Output of a DFT surrogate (not first-principles results):

| compound | method | remark | work of separation [J/m²] |
|---|---|---|---|
| Bi(0001) on NaCl(001) (rock salt structure) | ML-r²SCAN+rVV10 | this method failed a lab check | 0.21 |
| Co(0001) on Ta2Si(101) (CuAl2 structure) | ML-r²SCAN+rVV10 | this method failed a lab check | 4.47 |
| Au(001) on YB6(111) (calcium hexaboride structure) | ML-r²SCAN+rVV10 | this method failed a lab check | 1.89 |
| Sb(0001) on IrO2(100) (rutile structure) | ML-r²SCAN+rVV10 | this method failed a lab check | 1.60 |
| niobium nitride (110)/scandium trialuminide (111) interface | ML-r²SCAN+rVV10 | this method failed a lab check | 2.99 |
| Cu(001) on LaInO3(100) (orthorhombic perovskite structure) | ML-r²SCAN+rVV10 | this method failed a lab check | 1.49 |
| tin dioxide (110)/lithium(110) interface | ML-r²SCAN+rVV10 | this method failed a lab check | 2.85 |
| Na(110) on NaTaO3(120) (orthorhombic perovskite structure) | ML-r²SCAN+rVV10 | this method failed a lab check | 0.69 |
| lanthanum oxyorthosilicate (−101)/silver(001) interface | ML-r²SCAN+rVV10 | this method failed a lab check | 0.73 |
| vanadium pentoxide (001)/osmium(0001) interface | ML-r²SCAN+rVV10 | this method failed a lab check | 1.14 |
| Ga-terminated Ti2GaC(0001)/strontium(111) interface | ML-r²SCAN+rVV10 | this method failed a lab check | 1.83 |
| platinum silicide (111)/platinum(111) interface | ML-r²SCAN+rVV10 | this method failed a lab check | 3.59 |
| corundum-structured gallium oxide (0001)/niobium(110) interface | ML-r²SCAN+rVV10 | this method failed a lab check | 2.16 |
| CuZn(110) on MoB2(10−14) (rhombohedral MoB2 structure) | ML-r²SCAN+rVV10 | this method failed a lab check | 2.91 |
| zirconium nitride (110)/gold(001) interface | ML-r²SCAN+rVV10 | this method failed a lab check | 2.75 |
| tantalum disilicide (10−11)/potassium(110) interface | ML-r²SCAN+rVV10 | this method failed a lab check | 1.10 |
| molybdenum dioxide (100)/iron(110) interface | ML-r²SCAN+rVV10 | this method failed a lab check | 2.47 |
| Ca-terminated calcium titanate (010)/aluminum(001) interface | ML-r²SCAN+rVV10 | this method failed a lab check | 1.12 |
| indium tantalate (010)/potassium(110) interface | ML-r²SCAN+rVV10 | this method failed a lab check | 1.04 |
| Sn-terminated strontium stannate (010)/rhodium(001) interface | ML-r²SCAN+rVV10 | this method failed a lab check | 2.23 |
| magnesium diboride (10−11)/CuAu(101) interface | ML-r²SCAN+rVV10 | this method failed a lab check | 2.56 |
| N-terminated ditantalum nitride (−12−11)/bismuth(0001) interface | ML-r²SCAN+rVV10 | this method failed a lab check | 1.25 |
| YLF(112)/ruthenium(0001) interface | ML-r²SCAN+rVV10 | this method failed a lab check | 0.62 |
| K(110) on B2O3(01−11) (trigonal boria structure) | ML-r²SCAN+rVV10 | this method failed a lab check | 0.26 |